In Y5Zn24 the ML-estimated microhardness is 4.64 gigapascals at room temperature.
Summary
Ta5SiB2
ML-estimated nanoindentation hardness: 53 GPa